Surrogate-model predictions

* CaF2 (Fm-3m), Hf on Ca's site next to Na on Ca's site: ML-predicted HSE06 hybrid DFT binding energy (positive if they attract) (Hf_Ca(0) + Na_Ca(-1) → Hf_Ca–Na_Ca(-1)) 0.16 eV
* zinc-blende SiC, complex of a vanadium substitutional on Si and a P substitutional on C: estimated HSE06 hybrid DFT binding energy (positive if they attract) (Fermi level at the conduction band's bottom) 1.14 eV
* 2H-MoS<sub>2</sub> (P6<sub>3</sub>/mmc), (S<sub>i</sub> + Si<sub>Mo</sub>) complex: ML-HSE06 hybrid DFT binding energy (positive if they attract) (Si_Mo(-2) + S_i(0) → Si_Mo–S_i(-2)) 1.04 eV
* θ-Al<sub>2</sub>O<sub>3</sub>, I interstitial migration, singly positive: surrogate r2SCAN meta-GGA migration barrier 0.36 eV
* Cu<sub>2</sub>O (Pn-3m), complex of the vanadium interstitial and a Ba substitutional on Cu: ML-predicted HSE06 hybrid DFT binding energy (positive if they attract) (Ba_Cu(+1) + vanadium_i(0) → Ba_Cu–vanadium_i(+1)) 0.16 eV
* argutite (GeO<sub>2</sub>), (F<sub>i</sub> + Ga<sub>Ge</sub>) complex: ML-estimated HSE06 hybrid DFT binding energy (positive if they attract) (Ga_Ge(-1) + F_i(+1) → Ga_Ge–F_i(0)) 0.75 eV
* MgO (Fm-3m), (Zn<sub>Mg</sub> + F<sub>O</sub>) complex: surrogate HSE06 hybrid DFT binding energy (positive if they attract) (F_O(+1) + Zn_Mg(-1) → F_O–Zn_Mg(0)) 0.99 eV
* monoclinic Ga<sub>2</sub>O<sub>3</sub>, (Be<sub>i</sub> + Si<sub>Ga</sub>) complex: ML-estimated HSE06 hybrid DFT binding energy (positive if they attract) (between neutral defects) 0.06 eV
* cubic Sc<sub>2</sub>O<sub>3</sub> (Ia-3), (V<sub>O</sub> + S<sub>O</sub>) complex: surrogate HSE06 hybrid DFT binding energy (positive if they attract) (S_O(-1) + v_O(-1) → S_O–v_O(-2)) 0.28 eV
* InGaZnO<sub>4</sub> (P2/m), (K<sub>i</sub> + Sn<sub>In</sub>) complex, ordered alloy: estimated HSE06 hybrid DFT binding energy (positive if they attract) (Sn_In(+1) + K_i(+1) → Sn_In–K_i(+2)) -0.39 eV
* diamond-cubic Si, Ni interstitial migration, doubly positive: estimated r2SCAN meta-GGA migration barrier 0.65 eV
* YOF (R-3m), Be migration by the interstitial mechanism, rhombohedral, charge +2: surrogate r2SCAN meta-GGA migration barrier 1.13 eV
* monoclinic ZrO2 (P21/c), Hf on Zr's site next to interstitial N: ML-HSE06 hybrid DFT binding energy (positive if they attract) (Fermi level at the conduction band's bottom) 0.04 eV
* wurtzite GaN (P6<sub>3</sub>mc), (Se<sub>N</sub> + Sc<sub>Ga</sub>) complex: ML-predicted HSE06 hybrid DFT binding energy (positive if they attract) (between neutral defects) -0.03 eV
* Si2N2O (Cmc21), La on Si's site next to Sb on Si's site: ML-predicted HSE06 hybrid DFT (remark: shallow levels aren't counted) transition level above valence band (0/-2) 4.51 eV
* β-Si3N4 (P63/m), Na on Si's site next to interstitial O: estimated HSE06 hybrid DFT binding energy (positive if they attract) (Na_Si(+1) + O_i(0) → Na_Si–O_i(+1)) 1.91 eV
* wurtzite ZnO (P63mc), interstitial Cu next to interstitial Li: estimated HSE06 hybrid DFT (remark: shallow levels aren't counted) transition level above valence band (+3/+2) 0.38 eV
* zinc-blende AlAs (F-43m), (Li<sub>i</sub> + Li<sub>Al</sub>) complex: surrogate HSE06 hybrid DFT binding energy (positive if they attract) (Li_Al(-2) + Li_i(+1) → Li_Al–Li_i(-1)) 1.16 eV
* monoclinic HfO<sub>2</sub>, (Li<sub>i</sub> + H<sub>i</sub>) complex: ML-HSE06 hybrid DFT binding energy (positive if they attract) (H_i(+1) + Li_i(+1) → H_i–Li_i(+2)) -0.09 eV
* alpha-SnO, (In<sub>Sn</sub> + Hf<sub>Sn</sub>) complex: ML-HSE06 hybrid DFT binding energy (positive if they attract) (Hf_Sn(0) + In_Sn(-1) → Hf_Sn–In_Sn(-1)) 0.04 eV
* hexagonal La2O3 (P-3m1), Hf on La's site next to Hf on La's site: ML-HSE06 hybrid DFT (remark: shallow levels aren't counted) transition level above valence band (+2/0) 4.78 eV
* zinc-blende Si<sub>0.5</sub>Ge<sub>0.5</sub>, (In<sub>Si</sub> + F<sub>Si</sub>) complex, ordered alloy: ML-predicted HSE06 hybrid DFT (remark: shallow levels aren't counted) transition level above valence band (+2/+1) 0.28 eV
* rock-salt TaC, V<sub>Ta</sub>-mediated Lu<sub>Ta</sub> diffusion: ML-r2SCAN meta-GGA migration barrier 5.11 eV
* sphalerite ZnSe, (Na<sub>Zn</sub> + Cl<sub>Se</sub>) complex: ML-estimated HSE06 hybrid DFT binding energy (positive if they attract) (Fermi level at the valence band's top) 0.87 eV